At the ML-r2SCAN+rVV10 level, TiHfLaOx glass (Ti:Hf:La = 51:32:17) (remark: a learned potential made the glass) shows a formation energy of -3.56 eV/atom.

According to ML-r2SCAN+rVV10, amorphous Si63B21Li16 oxide (remark: a learned potential made the glass) has a formation energy of -2.83 eV/atom.

At the ML-r2SCAN+rVV10 level, amorphous Al4Se90In6 (remark: a learned potential made the glass) shows a formation energy of -0.06 eV/atom.

At the ML-r2SCAN+rVV10 level, amorphous Sb18Ge13Se69 (remark: a learned potential made the glass) shows a formation energy of -0.15 eV/atom.

At the ML-r2SCAN+rVV10 level, NbHfOx glass (Nb:Hf = 56:44) (remark: a learned potential made the glass) shows a formation energy of -3.20 eV/atom.

According to ML-r2SCAN+rVV10, Si–Te–Se glass (55 at.% Si, 36 at.% Te and 9 at.% Se) (remark: a learned potential made the glass) has a formation energy of 0.03 eV/atom.

At the ML-r2SCAN+rVV10 level, Hf-Si-O-N glass (cation ratio Hf:Si = 74:26, N/(N+O) = 0.5) (remark: a learned potential made the glass) shows a formation energy of -2.50 eV/atom.

According to ML-r2SCAN+rVV10, amorphous Si75Al15Sr10 oxynitride with 23% N (remark: a learned potential made the glass) has a formation energy of -2.56 eV/atom.

At the ML-r2SCAN+rVV10 level, Zr-La-O-N glass (cation ratio Zr:La = 85:15, N/(N+O) = 0.05) (remark: a learned potential made the glass) shows a formation energy of -3.58 eV/atom.

At the ML-r2SCAN+rVV10 level, In–Te–Se glass (53 at.% In, 31 at.% Te and 16 at.% Se) (remark: a learned potential made the glass) shows a formation energy of -0.32 eV/atom.

At the ML-r2SCAN+rVV10 level, amorphous Al48Zr39Cu13 oxide (remark: a learned potential made the glass) shows a formation energy of -3.24 eV/atom.

According to ML-r2SCAN+rVV10, LaZrGeOx glass (La:Zr:Ge = 55:35:10) (remark: a learned potential made the glass) has a formation energy of -3.55 eV/atom.

According to ML-r2SCAN, Ni–Ta glass (83 at.% Ni and 17 at.% Ta) (remark: a learned potential made the glass) has a formation energy of -0.08 eV/atom.

According to ML-r2SCAN+rVV10, Bi–Se–S glass (39 at.% Bi, 19 at.% Se and 42 at.% S) (remark: a learned potential made the glass) has a formation energy of -0.26 eV/atom.

According to ML-r2SCAN+rVV10, zirconium silicon titanium oxide glass (Zr0.36Si0.32Ti0.32O2) (remark: a learned potential made the glass) has a formation energy of -3.30 eV/atom.

According to ML-r2SCAN+rVV10, Ti-Hf-Zr-O-N glass (cation ratio Ti:Hf:Zr = 50:28:22, N/(N+O) = 0.39) (remark: a learned potential made the glass) has a formation energy of -2.74 eV/atom.

According to ML-r2SCAN+rVV10, hafnium scandium aluminum oxide glass (Sc/(Hf+Sc+Al) = 0.11, Al/(Hf+Sc+Al) = 0.06) (remark: a learned potential made the glass) has a formation energy of -3.72 eV/atom.

At the ML-r2SCAN+rVV10 level, YZrTiOx glass (Y:Zr:Ti = 53:35:12) (remark: a learned potential made the glass) shows a formation energy of -3.74 eV/atom.

At the ML-r2SCAN+rVV10 level, amorphous B52Y48 oxide (remark: a learned potential made the glass) shows a formation energy of -3.27 eV/atom.

According to ML-r2SCAN+rVV10, In–Ge–Sb–Se glass (8 at.% In, 21 at.% Ge, 9 at.% Sb and 62 at.% Se) (remark: a learned potential made the glass) has a formation energy of -0.26 eV/atom.

At the ML-r2SCAN+rVV10 level, NbMgOx glass (Nb:Mg = 73:27) (remark: a learned potential made the glass) shows a formation energy of -2.89 eV/atom.

According to ML-r2SCAN+rVV10, ZrWHfOx glass (Zr:W:Hf = 66:18:16) (remark: a learned potential made the glass) has a formation energy of -3.34 eV/atom.

According to ML-r2SCAN+rVV10, InBZrGaOx glass (In:B:Zr:Ga = 44:33:12:11) (remark: a learned potential made the glass) has a formation energy of -2.31 eV/atom.

According to ML-r2SCAN+rVV10, In–Sb–Te glass (16 at.% In, 49 at.% Sb and 35 at.% Te) (remark: a learned potential made the glass) has a formation energy of -0.04 eV/atom.

According to ML-r2SCAN+rVV10, Si-Y-O-N glass (cation ratio Si:Y = 86:14, N/(N+O) = 0.22) (remark: a learned potential made the glass) has a formation energy of -2.60 eV/atom.

At the ML-r2SCAN+rVV10 level, As–Sb–Te–Se glass (19 at.% As, 9 at.% Sb, 19 at.% Te and 53 at.% Se) (remark: a learned potential made the glass) shows a formation energy of -0.02 eV/atom.

At the ML-r2SCAN level, Co–Y–P glass (45 at.% Co, 39 at.% Y and 16 at.% P) (remark: a learned potential made the glass) shows a formation energy of -0.40 eV/atom.

At the ML-r2SCAN+rVV10 level, SiLaTiOx glass (Si:La:Ti = 48:41:11) (remark: a learned potential made the glass) shows a formation energy of -3.38 eV/atom.

At the ML-r2SCAN+rVV10 level, amorphous Ti56Al34Te10 oxide (remark: a learned potential made the glass) shows a formation energy of -3.05 eV/atom.

At the ML-r2SCAN level, amorphous Mo27Zr52Cu21 (remark: a learned potential made the glass) shows a formation energy of 0.10 eV/atom.

At the ML-r2SCAN+rVV10 level, Ti-Hf-Si-O-N glass (cation ratio Ti:Hf:Si = 78:14:8, N/(N+O) = 0.34) (remark: a learned potential made the glass) shows a formation energy of -2.69 eV/atom.

At the ML-r2SCAN+rVV10 level, TiLaBiPbOx glass (Ti:La:Bi:Pb = 65:24:6:5) (remark: a learned potential made the glass) shows a formation energy of -3.30 eV/atom.